Values estimated by a neural network for materials that may not exist.

Formula & Symmetry & Case & Functional & Remark & Result \\
\hline
CdAg$_2$SiS$_4$ & No. 31 & Ag_Cd–Cd_Ag double antisite, charge: 0 & ML-DFT-r2SCAN & - & E$_f$ (close antisite pair) 0.2 eV \\
amorphous Ta$_2$O$_5$-doped SiO$_2$ (7.5 mol% Ta$_2$O$_5$) & - & - & an ML model of a learned potential & - & mass density ρ$_m$ 2.9 g/cc \\
In$_x$Ga$_{1-x}$As (x = 0.8125)/In$_{0.5}$Al$_{0.5}$As$_{0.75}$Sb$_{0.25}$, (001) orientation, at the in-plane lattice constant of InP & - & - & ML-HSE06 with spin–orbit coupling & this method failed a lab check & barrier height for holes going from the first layer to the second layer 0.0 eV \\
YTaIr2 & P4/mmm & - & ML-DFT-r2SCAN & - & formation enthalpy -0.7 eV atom⁻¹ \\
Fm-3m Cs2PtCl6(110) on I-42d CuInSe2(110), fit 2 & - & - & ML-r2SCAN+rVV10 with HSE06 band edges & - & barrier height for holes going from the film to the substrate -2.2 eV \\
La$_2$OS$_2$ & No. 164 & - & ML-DFT-HSE06 & - & ε$_{inf}$ 5.3 \\
cobalt aluminide (110) deposited on aluminum nitride (11$\bar{2}$0) & - & - & ML-r2SCAN+rVV10 with HSE06 band edges & this method failed a lab check & Schottky barrier height for electrons 2.8 eV \\
film of chromium dioxide (101) on KSmS$_2$ (10$\bar{1}$4) & - & - & ML-r2SCAN+rVV10 & this method failed a lab check & work of interfacial separation 0.9 J m-2 \\
a-ZrO$_2$-SiO$_2$-GeO$_2$ (35 mol% SiO$_2$ and 7 mol% GeO$_2$, balance ZrO$_2$) & - & - & ML-r2SCAN+rVV10 & a learned potential made the glass & Young's modulus 100 GPa \\
LaMgNiSn2 & P-4m2 & - & ML-DFT-r2SCAN & - & plasma frequency 3.5 eV \\
V3Ga2N & P4132 & (211) surface & ML-DFT-r2SCAN & - & workfunction 4.0 eV \\
AlNiCoHf & No. 216 & - & ML-DFT-r2SCAN & - & plasma frequency 2.9 eV \\
monolayer BiOI on Ag(110) & - & - & ML-r2SCAN+rVV10 with HSE06 band edges & this method failed a lab check & Schottky barrier height for electrons -0.6 eV \\
RhPtLiO$_4$ & No. 91 & - & ML-DFT-HSE06 & - & estimated E$_{gap}$ 3.2 eV \\
a-Ag$_{41}$Te$_{34}$Ge$_{25}$ & - & - & ML-r2SCAN+rVV10 & a learned potential made the glass & formation energy per atom 0.1 eV atom⁻¹ \\
GaAs$_{1-x}$Sb$_x$ (x = 0.875)/In$_x$Al$_{1-x}$As (x = 0.375), (001) orientation, at the in-plane lattice constant of InAs & - & - & ML-HSE06 with spin–orbit coupling & this method failed a lab check & barrier height for electrons going from the first layer to the second layer 0.0 eV \\